These calculated values have been blurred a little, so none is exact.

Our approximate r²SCAN+rVV10 with HSE06 band edges estimate of the valence offset (film less substrate) for Pna21 ZnGeN2(010) on C2221 Y3TaO7(010) is about 0.6 eV.
Method: approximate DFT (r2SCAN); property: migration barrier (along [0 1 0]); structure: Ge migration by the vacancy mechanism in NiSi (Pnma, orthorhombic, on Ni's site, paired with a vacancy of Ni); value: about 2.2 eV.
Entry for the sulfur impurity occupying silicon site 1 in plane 3, surrounded by 4 Si, at an amorphous Ti0.50Si0.50 contact on silicon (wide sample 7): approximate r²SCAN (VASP, unrelaxed) segregation energy from the bulk = -1.06 eV.
Our approximate DFT (r2SCAN) estimate of the segregation energy per defect for a Σ11(113) grain boundary in Co with substitutional P at the loose site is -0.59 eV.
According to approximate hybrid DFT (HSE06), the binding energy (positive if they attract) (between neutral defects) for a Zn atom occupying a Cu lattice site paired with a Cl atom occupying an O lattice site in cuprite (Cu2O) equals about 0.85 eV.
Next is an Al3Zr/amorphous HfSiO4 stack (remark: a learned potential made the glass), where approximate DFT (r2SCAN) puts the unrelaxed work of separation at about 0.86 J/m².
[approximate DFT (r2SCAN)] The activation energy of diffusion for diffusion of the Au(Ni)-V(Ni) complex in Ni is about 2.74 eV.
For the transition level above valence band (+7/+4) of a N atom occupying an O lattice site paired with a Mo atom occupying an In lattice site in bixbyite In2O3 (remark: the host may rearrange around Mo_In–N_O(+7); Mo_In–N_O(+7) may not be converged; the host may rearrange around Mo_In–N_O(+4)), approximate DFT (r2SCAN) yields -0.65 eV.
Approximate hybrid DFT (HSE06) | a Zn atom occupying an Al lattice site paired with a Hf atom occupying an Al lattice site in AlN | binding energy (positive if they attract) (between neutral defects) | about 4.83 eV
Evaluating the vacancy formation energy for diffusion of the Ag(Cu)-V(Cu) complex in Cu with approximate DFT (r2SCAN) gives about 0.83 eV.
Approximate HSE06 + SOC predicts the electron barrier from the first layer into the second for a GaP0.0625As0.9375/In0.25Ga0.75As0.4375P0.5625 heterostructure (substrate: GaAs(001)) to be 0.33 eV.
According to approximate DFT (r2SCAN), the partition energy (inside Si0.5Ge0.5 less inside Ge) for Sn in place of Ge or Si at the interface of Si0.5Ge0.5 on Ge(001) (1.55×10¹⁴ per cm²) (remark: the alloy is an ordered stand-in) equals about -0.06 eV.
This section concerns migration of the Be interstitial in α-quartz SiO2 (q = +2), whose migration barrier (along [0 0 1]) in approximate DFT (r2SCAN) is about 0.6 eV.
At the approximate hybrid DFT (HSE06) level, the binding energy (positive if they attract) (between neutral defects) for Be on Ga's site next to S on As's site in CuAu-I ordered InGaAs2 (P-4m2, an ordered alloy) is about 1.58 eV.
Property: segregation energy (from the interior of Ge); system: Sb substituting for Ge at the interface between GaAs and the Ge(110) substrate (1.46×10¹⁴ atoms/cm²); approximate DFT (r2SCAN) value: -0.03 eV.
The approximate r²SCAN with HSE06 band edges number for the electron barrier of NbB on top of AlGaSb2(110) (remark: this method failed its lab check) is about 0.63 eV.
